Estimated by a model fitted to DFT

monoclinic Bi2In4S9(001) on orthorhombic antimony trisulfide (100); ML-predicted r2SCAN+rVV10; work of separation (WoS): 0.5 J m⁻²
orthorhombic hafnium disilicide (010) on cubic zinc sulfide (110); ML-predicted r2SCAN+rVV10 (remark: this method failed a lab check: work of separation); work of separation (WoS): 1.6 J m⁻²
cubic HfRu(111) on cubic HoTl(111); ML-predicted r2SCAN+rVV10; work of separation (WoS): 3.5 J m⁻²
hexagonal CoSn(10-10) on cubic niobium nitride (100); ML-predicted r2SCAN+rVV10; work of separation (WoS): 2.1 J m⁻²
hexagonal cobalt(10-10) on orthorhombic disilicon dinitride oxide (110); ML-predicted r2SCAN+rVV10 (remark: this method failed a lab check: work of separation); work of separation (WoS): 1.9 J m⁻²
tetragonal VNi3(001) on cubic silver(100); ML-predicted r2SCAN+rVV10; work of separation (WoS): 3 J m⁻²
cerium(111)/lanthanum aluminate (11−20) interface; ML-predicted r2SCAN+rVV10 (remark: this method failed a lab check: a work of adhesion's change between two substrates); interfacial cleavage energy: 1.9 J m⁻²
Pa-3 PdAs2(111) on F-43m AlSb(111)B; ML-predicted r2SCAN+rVV10 (remark: this method failed a lab check: work of separation); work of separation (WoS): 1.7 J m⁻²
hexagonal YCu5(10-10) on hexagonal ruthenium(10-10); ML-predicted r2SCAN+rVV10; work of separation (WoS): 3.8 J m⁻²
orthorhombic nickel monoboride (111) on hexagonal tungsten carbide (10-11); ML-predicted r2SCAN+rVV10; work of separation (WoS): 4.4 J m⁻²
tetragonal PZT 50/50 (110) [perovskite (100)] on cubic lithium chloride (100); ML-predicted r2SCAN+rVV10; work of separation (WoS): 0.6 J m⁻²
sodium(110)/molybdenum diboride (10−14) interface; ML-predicted r2SCAN+rVV10 (remark: this method has passed no lab check, and failed one on pairs that react); interfacial cleavage energy: 1.6 J m⁻²
orthorhombic vanadium monoboride (010) on tetragonal silver indium sulfide (110); ML-predicted r2SCAN+rVV10 (remark: this method failed a lab check: work of separation); work of separation (WoS): 2.5 J m⁻²
tetragonal Y2BiO2(001) on hexagonal NbAu2(10-10); ML-predicted r2SCAN+rVV10; work of separation (WoS): 3 J m⁻²
hexagonal Ti2AlN(0001) on cubic beryllium selenide (110); ML-predicted r2SCAN+rVV10 (remark: this method failed a lab check: work of separation); work of separation (WoS): 2.4 J m⁻²
P63/m Nb3Se4(11-20) on I4/mcm BaTe2(100); ML-predicted r2SCAN+rVV10 (remark: this method failed a lab check: work of separation); work of separation (WoS): 0.7 J m⁻²
cubic rhodium(111) on cubic MgCu2(110); ML-predicted r2SCAN+rVV10; work of separation (WoS): 3.7 J m⁻²
hexagonal tantalum diboride (0001) on cubic LaPd3(111); ML-predicted r2SCAN+rVV10; work of separation (WoS): 4 J m⁻²
Sb(0001) on MoB2(01−12) (rhombohedral MoB2 structure); ML-predicted r2SCAN+rVV10 (remark: this method has passed no lab check, and failed one on pairs that react); interfacial cleavage energy: 1.4 J m⁻²
I4/mmm Ba2PbO4(001) on Fm-3m RbH(100); ML-predicted r2SCAN+rVV10; work of separation (WoS): 0.7 J m⁻²
tetragonal CoPt(100) on rhombohedral indium monoselenide (0001); ML-predicted r2SCAN+rVV10 (remark: this method failed a lab check: work of separation); work of separation (WoS): 1.1 J m⁻²
cubic ScPd3(100) on orthorhombic praseodymium scandate (001); ML-predicted r2SCAN+rVV10 (remark: this method failed a lab check: work of separation); work of separation (WoS): 1.8 J m⁻²
Im-3m Cs(100) on Cmcm BaZnOS(010); ML-predicted r2SCAN+rVV10 (remark: this method failed a lab check: work of separation); work of separation (WoS): 0.3 J m⁻²
calcium(111)/lithium gallate (010) interface; ML-predicted r2SCAN+rVV10 (remark: this method failed a lab check: a work of adhesion's change between two substrates); interfacial cleavage energy: 2.5 J m⁻²
orthorhombic FeAl6(100) on cubic nickel(111); ML-predicted r2SCAN+rVV10; work of separation (WoS): 3.7 J m⁻²
rhombohedral RbTmO2(10-14) on rhombohedral barium hexafluorogermanate (10-10); ML-predicted r2SCAN+rVV10; work of separation (WoS): 0.6 J m⁻²
cubic silver(100) on rhombohedral B13C2(0001); ML-predicted r2SCAN+rVV10; work of separation (WoS): 2.2 J m⁻²
rhombohedral lithium cobalt oxide (10-14) on cubic barium magnesium tungstate (100); ML-predicted r2SCAN+rVV10; work of separation (WoS): 2.4 J m⁻²
cubic scandium trialuminide (110) on cubic calcium(110); ML-predicted r2SCAN+rVV10; work of separation (WoS): 1.7 J m⁻²
orthorhombic SrSn(001) on tetragonal Hf3Te2(001); ML-predicted r2SCAN+rVV10; work of separation (WoS): 0.4 J m⁻²
tetragonal pentaniobium trisilicide (100) on tetragonal Zr3GeO8(001); ML-predicted r2SCAN+rVV10 (remark: this method failed a lab check: work of separation); work of separation (WoS): 2.7 J m⁻²
cubic TmTl(100) on orthorhombic scandium monogermanide (001); ML-predicted r2SCAN+rVV10; work of separation (WoS): 2.3 J m⁻²